ML-r2SCAN on a learned potential's paths gives Sn interstitial migration in CuS$_7$Sm$_3$Sn in P6$_3$ (ion charge: 1, path: the easiest) a migration energy barrier of 0.61 eV.
ML-r2SCAN on a learned potential's paths gives Pt interstitial migration in PtTe$_2$ in R$\bar{3}$m (path: the easiest) a migration energy barrier of 1.37 eV.
ML-r2SCAN on a learned potential's paths predicts that P interstitial migration in NpPS$_4$ in I4$_1$/acd (ion charge: 2, path: the easiest) has a migration energy barrier of 0.78 eV.
ML-r2SCAN on a learned potential's paths predicts that Ag interstitial migration in AgCu$_4$Y$_5$ in P4/mmm (path: the easiest) has a migration energy barrier of 0.32 eV.
ML-r2SCAN on a learned potential's paths gives Y migration by the vacancy mechanism in YVO4 in I41/a (charge: 3, path: the easiest) a migration energy barrier of 2.88 eV.
ML-HSE06 on a learned potential's paths gives Sc diffusion via vacancies in O$_3$Sc$_2$ in Ia$\bar{3}$ (ion charge: 3, path: the easiest) a migration energy barrier of 2.27 eV.
ML-HSE06 on a learned potential's paths predicts that Zn migration by the interstitial mechanism in ZnS in F-43m (charge: 2, path: the easiest) has a migration energy barrier of 0.69 eV.
ML-r2SCAN on a learned potential's paths predicts that O migration by the vacancy mechanism in LiCeSbO in P4/nmm (path: the easiest) has a migration energy barrier of 1.52 eV.
ML-HSE06 on a learned potential's paths predicts that O migration by the interstitial mechanism in Sn2Nb2O7 in Fd-3m (charge: -2, path: the easiest) has a migration energy barrier of 1.15 eV.
ML-r2SCAN on a learned potential's paths gives Zn diffusion via vacancies in Ca$_3$Zn in Pnma (path: the easiest) a migration energy barrier of 0.95 eV.
ML-r2SCAN+rVV10 on a learned potential's paths predicts that Sb interstitial migration in FeNiSb$_6$ in C2/m (path: the easiest) has a migration energy barrier of 0.88 eV.
ML-r2SCAN on a learned potential's paths gives Ca diffusion via vacancies in Ca$_2$Ir$_4$MgSb$_4$ in Cmcm (path: the easiest) a migration energy barrier of 1.89 eV.
ML-r2SCAN on a learned potential's paths gives Al interstitial migration in AlLa$_5$ in Cmmm (path: the easiest) a migration energy barrier of 0.50 eV.
ML-r2SCAN on a learned potential's paths gives Al interstitial migration in AlGaP$_2$ in P$\bar{4}$m2 (ion charge: 3, path: the easiest) a migration energy barrier of 1.27 eV.
ML-HSE06 on a learned potential's paths predicts that Se diffusion via vacancies in NiRb$_2$Se$_3$ in C2/m (ion charge: 2, path: the easiest) has a migration energy barrier of 0.75 eV.
ML-HSE06 on a learned potential's paths gives Ba diffusion via vacancies in BaMoO$_4$ in I4$_1$/a (ion charge: 2, path: the easiest) a migration energy barrier of 1.55 eV.